compound	functional	remark	unrelaxed work of separation [J m-2]
crystalline In3NbC4 on amorphous ZrO2 with 7 O/nm² between them	ML-r2SCAN	a learned potential made the glass	2.72
crystalline Zr3TaC4/a-HfO2 interface	ML-r2SCAN	a learned potential made the glass	1.77
Sb3Ni/a-HfO2 interface, with 7 interfacial O atoms per nm²	ML-r2SCAN	a learned potential made the glass	2.30
crystalline Hf3TaN4/a-HfO2 interface	ML-r2SCAN	a learned potential made the glass	1.41
Co3Ni/a-ZrO2 interface	ML-r2SCAN	a learned potential made the glass	1.94
crystalline TaTc/a-ZrO2 interface	ML-r2SCAN	a learned potential made the glass	3.31
AuCa on amorphous Al2O3 with 2 O/nm² between them	ML-r2SCAN	a learned potential made the glass	2.31
largely disordered PtY on amorphous Al2O3 with 4.5 O/nm² between them	ML-r2SCAN	a learned potential made the glass	3.28